# A fitted model's guesses for real and hypothetical materials (not simulated directly)

compound	space group	system	functional	frequency below which heat is carried (50%) [cm-1]
NdSc2AlS6	No. 146	temp. 300 K	ML-r2SCAN	44.6
Mn2PbBr6	No. 162	temp. 300 K	ML-r²SCAN+rVV10	30.2
Lu3Zr3ScCO10	No. 148	temp. 300 K	ML-r2SCAN	52.1
NaHoV4O12	No. 15	temp. 300 K	ML-r2SCAN	49.6
Ag3TaSe3S	No. 160	temp. 300 K	ML-r²SCAN+rVV10	18.5
Mn2TaO5	Cmcm	at 300 K	ML-r²SCAN+U	58.4
RaCoV2O8	P-3	at 300 K	ML-r²SCAN+U	56.8
Fr2BeH4	Pnma	at 300 K	ML-r2SCAN	25.3
SrMnP2O6	C2/c	at 300 K	ML-r²SCAN+U	58.9
BaB5O7F3	P-1	at 300 K	ML-r2SCAN	108
BiTi3F15	No. 167	temp. 300 K	ML-r2SCAN	74.6
BeSiAs2	No. 122	temp. 300 K	ML-r2SCAN	82.7
MgAl2VO6	No. 1	temp. 300 K	ML-r²SCAN+U	107
Cs2MgGaPH4	No. 14	temp. 300 K	ML-r2SCAN	28.4
BaCo(TeO3)2	No. 62	temp. 300 K	ML-r²SCAN+U	38.8
PbFeO(AcO3)	Pnma	at 300 K	ML-r²SCAN+U	35.3